Machine-learning estimates, not calculations

* zinc-blende AlAs (space group F-43m), Se-Si pair (Se$_{As}$–Si$_{Al}$): ML-predicted hybrid DFT (HSE06) association energy (positive = bound) for neutral defects 0.19 eV
* tetragonal GeO$_{2}$, Sc-Co pair (Sc$_{Ge}$–Co$_{i}$): ML-hybrid DFT (HSE06) association energy (positive = bound) for neutral defects 4.04 eV
* baddeleyite (ZrO$_{2}$), Te-vacancy pair (Te$_{O}$–V$_{Zr}$): ML-predicted hybrid DFT (HSE06) association energy (positive = bound) for Te$_{O}$[2+] + V$_{Zr}$[0] -> (Te$_{O}$-V$_{Zr}$)[2+] 6.44 eV
* cubic Sc$_{2}$O$_{3}$, Te-Y pair (Te$_{O}$–Y$_{Sc}$): surrogate hybrid DFT (HSE06) association energy (positive = bound) for Te$_{O}$[2+] + Y$_{Sc}$[0] -> (Te$_{O}$-Y$_{Sc}$)[2+] 0.32 eV
* cubic In$_{2}$O$_{3}$, Re-Ti pair (Re$_{In}$–Ti$_{In}$): surrogate hybrid DFT (HSE06) association energy (positive = bound) for Re$_{In}$[4+] + Ti$_{In}$[+] -> (Re$_{In}$-Ti$_{In}$)[5+] -1.05 eV
* β-Si$_{3}$N$_{4}$, Mn-Sb pair (Mn$_{Si}$–Sb$_{Si}$): surrogate hybrid DFT (HSE06) association energy (positive = bound) for neutral defects 2.91 eV
* rutile TiO2 (space group P42/mnm), Fe on Ti's site next to Sr on Ti's site: estimated hybrid DFT (HSE06) association energy (positive = bound) for Fe$_{Ti}$[0] + Sr$_{Ti}$[0] -> (Fe$_{Ti}$-Sr$_{Ti}$)[0] 0.52 eV
* hexagonal La$_{2}$O$_{3}$, Na-Li pair (Na$_{La}$–Li$_{i}$): ML-estimated hybrid DFT (HSE06) association energy (positive = bound) for neutral defects 4.37 eV